Q: What does ML-r2SCAN on a learned potential's paths give for Cu migration by the interstitial mechanism in Cu2MgGeO4 (I-42m) (charge: 1, path: the easiest)?
A: The migration barrier is 0.04 eV.

Task: estimate the ML-r2SCAN+rVV10 result for KNaCu$_6$S$_6$ (Pmm2) (remark: without LO-TO splitting).
Answer: highest zone-center phonon frequency 386 cm-1

Task: estimate the ML-r²SCAN result for the (110) surface of Y2GeF5 (Pnnm) (from the bulk band edges).
Answer: ionization energy 4.23 eV

Q: What does ML-r2SCAN+rVV10 with HSE06 band edges give for Ag on Ta's site in Ag3TaS4 (P-43m) (remark: further charges may be stable)?
A: The transition level above valence band (+1/0) is 0.21 eV.

Q: What does ML-r2SCAN+rVV10 give for amorphous As56Na44 oxynitride with 36% N (remark: a learned potential made the glass)?
A: The Young's modulus is 49.2 GPa.

Q: What does ML-r2SCAN+rVV10 give for double-layer CrAsO$_3$ (remark: this method failed a lab check)?
A: The work of separation is 0.372 J/m².

Q: What does ML-r²SCAN give for Ta$_3$Al$_3$Si (P4/nbm)?
A: The formation energy is -0.31 eV/atom.

Q: What does ML-r²SCAN give for Mg$_6$Ge$_2$Si (Immm)?
A: The static dielectric constant is 19.9.

Q: What does ML-r²SCAN give for AlZnPt2 (Pca21)?
A: The shear modulus is 64 GPa.

Task: estimate the ML-r2SCAN with HSE06 band edges result for F on Se's site in BiIrSe (P213) (in the growth that favours it most) (remark: further charges may be stable).
Answer: formation energy with Fermi level in mid gap 2.04 eV

Task: estimate the ML-r²SCAN result for LiRbZnSe2 (C2/m).
Answer: mean electron effective mass 0.241 m_e

Q: What does ML-r²SCAN give for Mg3Pt on amorphous HfO2 (remark: a learned potential made the glass)?
A: The unrelaxed work of separation is 2.01 J/m².

Task: estimate the ML-r2SCAN+rVV10 result for C$_6$H$_8$Cl$_4$N$_4$Pt (C2/c).
Answer: hole mass 8.1 m_e

Task: estimate the ML-r2SCAN+rVV10 result for a-Ti–La–Hf–O–N (15.4 at.% Ti, 12.9 at.% La, 12.1 at.% Hf, 29.8 at.% O and 29.8 at.% N) (remark: a learned potential made the glass).
Answer: density 6.63 g/cm³

Task: estimate the ML-HSE result for the CsFe$_2$Cl$_6$(10-1) surface (C2) (from the bulk band edges).
Answer: ionization energy 7.30 eV

Task: estimate the ML-r²SCAN result for LaSnSbO6 (P312).
Answer: hole mass 4.6 m_e

Q: What does ML-r2SCAN+rVV10 give for the NbIr$_3$(111)/Cu$_{15}$Si$_4$(110) interface (remark: this method failed a lab check)?
A: The work of separation is 3.98 J/m².

Q: What does ML-HSE give for a Ti substitutional on Be (Ti$_{\mathrm{Be}}$) in LiBeN (P2$_1$/c) (remark: further charges may be stable)?
A: The transition level above valence band (0/-1) is 3.73 eV.

Q: What does ML-r²SCAN give for a-Y–Al–Ta–Si–O (14.4 at.% Y, 9 at.% Al, 6.9 at.% Ta, 5.8 at.% Si and 63.9 at.% O) (remark: a learned potential made the glass)?
A: The formation energy is -3.34 eV/atom.

Task: estimate the ML-r²SCAN result for K$_3$Rb$_2$Te$_6$S$_4$F$_{45}$ (P1).
Answer: electronic permittivity by r2SCAN 2.18

Q: What does ML-r2SCAN, quasi-harmonic to first order give for CaLaFeO$_4$ (C222$_1$)?
A: The mean linear thermal expansion at 300 K by r2SCAN is 11.6 10⁻⁶/K.

Task: estimate the ML-r2SCAN+rVV10 result for amorphous C53H29Si11N7 at 2.253 g/cm³ (remark: a learned potential made the glass).
Answer: formation energy 0.11 eV/atom

Q: What does ML-r2SCAN+rVV10 with HSE06 band edges give for an InTaO$_4$(110)/GaP(110) stack?
A: The valence offset (film less substrate) is -2.89 eV.

Task: estimate the ML-r2SCAN+U result for Ca$_{11}$Fe$_2$O$_{14}$ (P-3m1).
Answer: mean electron effective mass 12.6 m_e